Mg₂ScTaO₆ [C2/m, No. 12]; ML-DFT (r2SCAN); static ε_r 22